Estimates, from a fitted model

Each compound, then its ML-estimated mean atomic volume [Å³ per atom]
NaLi5C3N4O6: 10.93
YbNi2Ge2C3: 12.55
KVNO3F3: 14.44
Rb2SnZnTe4: 35.2
Sr3GaTeO3F7 [Cmcm]: 14.66
Ba2YGaS5: 25.8
Sr2CeSi3O9I: 15.49
CaAg0.2Na1.8Se2: 25.3
PrCoC2: 13.25
Ge5Cu3La2: 18.86
Na2V2P2O11: 11.89
K2HfHF7 [Pbca]: 14.79
KAg3O2: 19.22
Mg2TmSn: 23.6
La2SnS5: 22.3
IrCdSi2Se7: 23.8
MgC6N3O2F [Pca21]: 15.82
Ta2Fe4Te9: 24.5
ZnP2H11Si3BrO7: 12.35
PCsMoH4O6 [Pbca]: 13.37
CuH9Ti4SBr: 9.36
MnH6C3NF5O [Pnma]: 10.18
C9ClF9I5: 20.1
Mn6Ga3Ni2Pd5: 14.51
MoTe4O4F6: 17.20
KNi2O2: 14.24
C5H6O7La: 10.28
KHo5O8: 14.57
K5NaZnTeBr12: 33.3
Rb3PH6C2O8: 13.17
Au(BO2)3: 10.45
V2Ni3PbBr2O8: 14.56